Estimated by a model fitted to DFT

monoclinic ZrO2 [P21/c], extra Be atom between lattice sites and one Na atom in an interstitial position side by side | estimated HSE06 | binding energy of the neutral pair 0.48 eV
rutile SnO2 [P42/mnm], Cu on Sn's site next to Zn on Sn's site | ML-estimated HSE06 | reaction energy gain for Cu_Sn(-1) + Zn_Sn(0) → Cu_Sn–Zn_Sn(-1) 1.29 eV
wurtzite GaN, substitutional Te on the N site next to an extra N atom between lattice sites | surrogate HSE06 (remark: shallow levels aren't counted) | +1/0 charge-state transition energy above the VBM 1.7 eV
HfZrO4 [Pc], Ag in place of one Hf atom next to a Zr_i interstitial, an ordered alloy | ML-predicted HSE06 | binding energy evaluated at the host's own trapped hole's level 1.07 eV